Task: estimate the ML-r2SCAN+U shifted to the HSE06 gap result for rhombohedral manganese cobalt lead fluoride Mn₂Co₄PbF₁₄ (space group R3̄).
Answer: direct-transition absorption onset at α = 10 × 10⁴ cm⁻¹ 6.32 eV

Q: What does ML-r2SCAN+rVV10 shifted to the HSE06 gap give for BaKAuTe2Se (space group Cc)?
A: The direct-transition absorption onset at α = 10 × 10⁴ cm⁻¹ is 1.78 eV.

Task: estimate the ML-r2SCAN+rVV10 shifted to the HSE06 gap result for Rb5K3H8 (space group R-3m).
Answer: direct-transition absorption onset at α = 10 × 10⁴ cm⁻¹ 4.42 eV

Q: What does ML-r2SCAN shifted to the HSE06 gap give for orthorhombic potassium copper protactinium selenide KCuPaSe₃ (space group Cmcm)?
A: The direct-transition absorption onset at α = 10 × 10⁴ cm⁻¹ is 3.30 eV.

Q: What does ML-r2SCAN+U shifted to the HSE06 gap give for orthorhombic barium thallium nickel oxide BaTl₂NiO₅ (space group Pnma)?
A: The direct-transition absorption onset at α = 10 × 10⁴ cm⁻¹ is 2.59 eV.

Task: estimate the ML-r2SCAN+rVV10 shifted to the HSE06 gap result for C2H3SCl5 (space group P21/m).
Answer: direct-transition absorption onset at α = 10 × 10⁴ cm⁻¹ 4.33 eV

Task: estimate the ML-r2SCAN shifted to the HSE06 gap result for K3Rb3Bi2As4O16 (space group P43212).
Answer: direct-transition absorption onset at α = 10 × 10⁴ cm⁻¹ 5.12 eV

Task: estimate the ML-r2SCAN+rVV10 shifted to the HSE06 gap result for triclinic C₂₄H₂₄N₂O₂ (space group P1̄).
Answer: direct-transition absorption onset at α = 10 × 10⁴ cm⁻¹ 3.52 eV

Q: What does ML-r2SCAN+rVV10 shifted to the HSE06 gap give for triclinic K₄Ge₂OCl₁₀ (space group P1̄)?
A: The direct-transition absorption onset at α = 10 × 10⁴ cm⁻¹ is 5.80 eV.

Task: estimate the ML-r2SCAN shifted to the HSE06 gap result for tetragonal lanthanum holmium osmium oxide La₂HoOsO₈ (space group P4/mmm).
Answer: direct-transition absorption onset at α = 10 × 10⁴ cm⁻¹ 1.91 eV

Q: What does ML-r2SCAN+rVV10 shifted to the HSE06 gap give for C2H8N8O6 (space group P-1)?
A: The direct-transition absorption onset at α = 10 × 10⁴ cm⁻¹ is 3.90 eV.

Q: What does ML-r2SCAN shifted to the HSE06 gap give for rhombohedral ruthenium gallium fluoride RuGaF₆ (space group R3̄)?
A: The direct-transition absorption onset at α = 10 × 10⁴ cm⁻¹ is 5.00 eV.